# Learned estimates of DFT results for possibly hypothetical materials

Formula & Functional & Minimum interfacial distance [Å] \\
\hline
MoTe$_2$(0001) (P6$_3$/mmc)/CaMg$_2$N$_2$(0001) (P$\bar{3}$m1) interface & ML-r2SCAN+rVV10 & 3.07 \\